Estimates for ideal, clean interfaces

| Compound | Method | Remark | W_sep [J m-2] |
|---|---|---|---|
| Nb3Pt(110) [Pm-3n]/LaOF(100) [P4/nmm] interface | surrogate r2SCAN+rVV10 | this method failed a lab check: work of separation | 1.9 |
| AlAs(111)A [F-43m]/K2PtCl4(100) [P4/mmm] interface | surrogate r2SCAN+rVV10 | - | 0.3 |
| TaB2(10-12) [P6/mmm]/Ti2GaN(10-11) [P63/mmc] interface | surrogate r2SCAN+rVV10 | - | 3.1 |
| CaTi2O4(010) [Cmcm]/SrMg2N2(0001) [P-3m1] interface | surrogate r2SCAN+rVV10 | this method failed a lab check: work of separation | 1.6 |
| NiB(010) [Cmcm]/PbSe(100) [Fm-3m] interface | surrogate r2SCAN+rVV10 | this method failed a lab check: work of separation | 1 |
| AlB2(10-12) [P6/mmm]/InP(110) [F-43m] interface | surrogate r2SCAN+rVV10 | this method failed a lab check: work of separation | 1.2 |
| Cu3Au(111) deposited on SrMoO4(001) (scheelite type) | surrogate r2SCAN+rVV10 | this method failed a lab check: a work of adhesion's change between two substrates | 0.6 |
| Rh(001) deposited on CdF2(111) (fluorite type) | surrogate r2SCAN+rVV10 | this method failed a lab check: a work of adhesion's change between two substrates | 1 |
| Co(0001) deposited on Bi2O3(010) (bismite type) | surrogate r2SCAN+rVV10 | this method failed a lab check: a work of adhesion's change between two substrates | 1.2 |
| Ni3Sn4(100) [C2/m]/Ti2GaN(0001) [P63/mmc] interface | surrogate r2SCAN+rVV10 | - | 4 |
| NbP(101) [I41md]/TiB2(0001) [P6/mmm] interface | surrogate r2SCAN+rVV10 | - | 5 |
| Ce(111) deposited on ReB2(11−20) (rhenium diboride type) | surrogate r2SCAN+rVV10 | this method has passed no lab check, and failed one on pairs that react | 4.2 |
| RuO2(110) [P42/mnm]/NbIr(100) [P4/mmm] interface | surrogate r2SCAN+rVV10 | - | 4.6 |
| BaMoO3(100) [Pm-3m]/NdGa2(10-12) [P6/mmm] interface | surrogate r2SCAN+rVV10 | - | 2.5 |
| LaOF(101) [P4/nmm]/ZnSnP2(110) [I-42d] interface | surrogate r2SCAN+rVV10 | - | 0.6 |
| Im-3m Li(110) on Fd-3m LaRh2(110) | surrogate r2SCAN+rVV10 | - | 2 |
| MgB2(0001) [P6/mmm]/TiGe2(111) [Fddd] interface | surrogate r2SCAN+rVV10 | - | 3 |
| Bi2Ru2O7(111) [Fd-3m]/VTc(111) [Pm-3m] interface | surrogate r2SCAN+rVV10 | - | 3.7 |
| Fm-3m Ac(111) on P42/mnm IrO2(110) | surrogate r2SCAN+rVV10 | - | 4.6 |
| VRh3(100) [Pm-3m]/ZrS2(0001) [P-3m1] interface | surrogate r2SCAN+rVV10 | this method failed a lab check: work of separation | 2 |
| HfGe2(010) [Cmcm]/Ti(10-11) [P63/mmc] interface | surrogate r2SCAN+rVV10 | - | 4.4 |
| Zr3O(0001) [R-3c]/La(0001) [P63/mmc] interface | surrogate r2SCAN+rVV10 | - | 2.5 |
| W(111) [Im-3m]/Na2O(110) [Fm-3m] interface | surrogate r2SCAN+rVV10 | this method failed a lab check: work of separation | 2.5 |
| Pm-3m ZrIr3(111) on P3121 GeO2(10-10) | surrogate r2SCAN+rVV10 | this method failed a lab check: work of separation | 3.4 |
| NbN(10-12) [P-6m2]/HfSiO4(110) [I41/amd] interface | surrogate r2SCAN+rVV10 | this method failed a lab check: work of separation | 2.2 |
| NbAu2(11-20) [P6/mmm]/CoS2(100) [Pa-3] interface | surrogate r2SCAN+rVV10 | - | 2.3 |
| LaSn3(110) [Pm-3m]/PbZrO3(100) [Pbam] interface | surrogate r2SCAN+rVV10 | this method failed a lab check: work of separation | 0.8 |
| CrB4(101) [Pnnm]/YIr2(100) [Fd-3m] interface | surrogate r2SCAN+rVV10 | - | 4.1 |
| Ag(100) [Fm-3m]/AlInP2(001) [P-4m2] [zincblende (100)] interface | surrogate r2SCAN+rVV10 | this method failed a lab check: work of separation | 1.3 |
| Fm-3m NaCl(110) on I-42d ZnSnP2(100) | surrogate r2SCAN+rVV10 | - | 0.3 |
| Pnma SrNbO3(010) on I4/mmm Pt2Si(112) | surrogate r2SCAN+rVV10 | - | 2.5 |
| Fm-3m ScSe(100) on Pnma PbCl2(001) | surrogate r2SCAN+rVV10 | this method failed a lab check: work of separation | 0.5 |